Note: every value here is a machine-learned estimate of the named method's result; none was calculated or measured. Some random noise has been added.

For a system consisting of K(110) bonded to rock salt-type MgO(110) with 1.2e15 Cl atoms per square centimetre in between (remark: this method failed a lab check: a work of adhesion's change between two substrates), the ML-r2SCAN+rVV10 work of separation (relaxed, with the impurity staying on whichever surface gives the lower energy) is about 0.2 J/m2.
The relaxed work of adhesion that ML-r2SCAN+rVV10 assigns to Si-ended Mo3Si(110) (A15 structure) coated with Pb(001), with 11.9 C atoms per square nanometre at the boundary (remark: this method has passed no lab check, and failed one on pairs that react) is 0.87 J/m².
ML-r2SCAN+rVV10 separation energy per unit area (after relaxation, impurity kept on the side that minimizes the energy) for an interface holding 0.50 ML of Ti between Au(001) and rock salt-type MgO(001) (remark: this method failed a lab check: a work of adhesion's change between two substrates): 1.2 J/m2.
Based on ML-r2SCAN+rVV10, the relaxed separation energy per unit area for the Cr(110)/Ta2C(01-11) (anti-CdI2 structure) junction incorporating 9.2 atoms of S per square nanometre (remark: this method has passed no lab check, and failed one on pairs that react) is estimated at 1.44 J/m².
At the ML-r2SCAN+rVV10 level, the relaxed separation work for SiO2(101) (α-cristobalite structure) coated with In(101), with S at an areal density of 9.8 nm^-2 at the boundary (remark: this method failed a lab check: a work of adhesion's change between two substrates) is 0.3 J/m2.
Our ML-r2SCAN+rVV10 estimate of the relaxed separation work for a layer of TiN(001) on a substrate of Zr-ended aluminium diboride-type ZrB2(0001) with O at a dose of 3.8e14 cm^-2 sandwiched between them (remark: this method has passed no lab check, and failed one on pairs that react) is 1.7 J/m2.
[ML-r2SCAN] The relaxed separation work (lower of the values for leaving the impurity on the film or on the substrate) for Os(0001) on δ-MoN-type MoN(0001) with 8.2 atoms of H per square nanometre between them (remark: not checked against measurements) is 1.86 J/m2.
ML-r2SCAN+rVV10 predicts the relaxed work of adhesion for the Al(111)-on-Ti-ended aluminium diboride-type TiB2(0001) interface carrying 0.56 ML of Mn (remark: this method has passed no lab check, and failed one on pairs that react) to be 5.3 J/m2.
For Pt(001) on Li-ended γ-LiAlO2-type LiAlO2(101) with Cl at a dose of 1.3e15 cm^-2 trapped beneath the film (remark: this method failed a lab check: a work of adhesion's change between two substrates), the relaxed work of separation (cost per unit area of detaching the film, with the impurity on the more favourable face) expected from ML-r2SCAN+rVV10 is 0.9 J/m2.
The table lists the ML-r2SCAN work of adhesion (energy per area to part the interface into relaxed surfaces, leaving the impurity where the energy is lower) for an interface holding Cl at an areal density of 12.8 nm^-2 between In(101) and ZrSi2(001) (C49 structure) (remark: not checked against measurements) as 0.40 J/m².
If ML-r2SCAN+rVV10 is used for an overlayer of Ni(111) on baddeleyite-type HfO2(001) with 11.4 O atoms per square nanometre at the buried interface (remark: this method failed a lab check: a work of adhesion's change between two substrates), the resulting work of adhesion (energy per area to part the interface into relaxed surfaces, leaving the impurity where the energy is lower) is 0.5 J/m².
The ML-r2SCAN prediction for the interfacial work of separation (both surfaces relaxed, impurity retained by the one that binds it more strongly) of the Sn(100)/TaN(110) (rock salt structure) junction incorporating N at a coverage of 1.38 ML (remark: not checked against measurements) is about 0.4 J/m².
For Mg(0001) on Ti2N(111) (anti-rutile structure) with 6.2e14 atoms/cm² of Al trapped beneath the film (remark: not checked against measurements), the work of separation (relaxed separated slabs minus the joined interface, per unit area, with the impurity on its preferred side) expected from ML-r2SCAN is 1.68 J/m2.
The work of separation after relaxation that ML-r2SCAN+rVV10 assigns to Cu(111) in contact with AlF3(01-12) (rhombohedral trifluoride structure) across an interface containing F at 2/3 monolayer coverage (remark: this method failed a lab check: a work of adhesion's change between two substrates) is about 0.5 J/m2.
